# Machine-learning estimates for real and hypothetical materials (not simulated directly)

According to ML-r2SCAN with HSE06's shift, amorphous SiO2–Al2O3–ZrO2 (72.1 mol% SiO2, 16.3 mol% Al2O3, 11.6 mol% ZrO2) (remark: a learned potential made the glass; this method failed a lab check) has a predicted Tauc gap of 5.84 eV.